Wherever a method is named below, the value is a machine-learned estimate of what it would give, not a calculation or measurement. Some random noise has been added.

Question: For a complex of a C dopant on a Sb site and a F dopant on a Sb site (C_{Sb}–F_{Sb}) in zinc blende GaSb, what is the binding energy E_b for neutral pair from neutral constituents (energy released on pairing) in ML-hybrid DFT (HSE06)? Answer: about 1.1 eV.
Estimated segregation energy for Ag at an interstitial site located at the SiGe3(001)/amorphous Y0.9Hf0.1O1.55 boundary (remark: an idealized interface; a learned potential made the glass) (ML-DFT (r2SCAN)): -1.5 eV.
In the ML-DFT (r2SCAN) description of the Cr_i defect at the interface of Ti3Rh5 on Si(110) (remark: an idealized interface), the best-site segregation energy is -2.2 eV.
When the Cr interstitial at the boundary between SiGe(001) and a film of amorphous Al0.9Mg0.1O1.45 (remark: an idealized interface; a learned potential made the glass) is treated with ML-DFT (r2SCAN), the best-site segregation energy is about 0.1 eV.
Density functional theory with ML-hybrid DFT (HSE06) puts the E_bind (neutral pair from neutral constituents, positive = bound) for a complex of arsenic at the silicon position and a silicon vacancy (AsSi–VSi) in β-silicon nitride at 4.3 eV.
The ML-DFT (r2SCAN) result for the work of separation of a film of TiAl(101) on HfO2(101) (tetragonal zirconia type) with B at a dose of 7.8e14 cm^-2 at the interface (remark: not checked against measurements) is about 1.2 J/m2.
Within the ML-DFT (r2SCAN) approximation, the segregation energy (best interface site versus semiconductor bulk, negative values favour pile-up) for one Co atom in an interstitial position where YH2 meets Si(001) (remark: an idealized interface) takes the value -1.8 eV.
As for F at an interstitial site located at the Ge(110)/Yb (fcc) boundary (remark: an idealized interface), the dopant segregation energy (best interface site relative to the semiconductor interior, negative if the interface is preferred) with ML-DFT (r2SCAN) comes out at about -3.4 eV.
ML-DFT (r2SCAN) puts the best-site segregation energy (interface minus semiconductor interior) for P substituting for Si in the interfacial region of RhSn2/Si(001) (remark: an idealized interface) at -0.60 eV.
The ML-DFT (r2SCAN) prediction for the relaxed separation work (lower of the values for leaving the impurity on the film or on the substrate) of the Os(0001)/ZrO2-ended cubic perovskite-type BaZrO3(001) stack with 12.3 atoms/nm² of N between the layers (remark: not checked against measurements) is 0.1 J/m2.
Our ML-hybrid DFT (HSE06) estimate of the Eb (isolated defects minus complex) for neutral defects for a tantalum–phosphorus defect pair (Taᵢ–P_{Ge}) in zincblende Si₀.₅Ge₀.₅ (F4̄3m, #216, long-range-ordered alloy) is 0.5 eV.
ML-DFT (r2SCAN) puts the solute segregation energy (energy with the dopant at its preferred interface site less that with it in the semiconductor) for a single Ni interstitial at the boundary between Si(110) and a film of FeB4 (remark: an idealized interface) at about -2.0 eV.
Estimated segregation energy (best interface site versus semiconductor bulk, negative values favour pile-up) for a single Pd interstitial at the interface of Lu3Si5 on Ge(110) (remark: an idealized interface) (ML-DFT (r2SCAN)): -2.3 eV.
Method: ML-hybrid DFT (HSE06); property: binding energy (positive if they attract) (between neutral defects); structure: Be on Si's site next to Re on Si's site in diamond cubic Si (Fd-3m); value: 1.0 eV.
ML-hybrid DFT (HSE06) | Se on Si's site next to interstitial F in diamond cubic Si (Fd-3m) | binding energy (positive if they attract) (between neutral defects) | about 1.3 eV
If you need the full dissociation energy (cost of separating the cluster into a vacancy and individual dopants, all neutral) for a monovacancy with one S and two Sn substituted in its first shell in Si-I, ML-hybrid DFT (HSE06) gives about 4.36 eV.
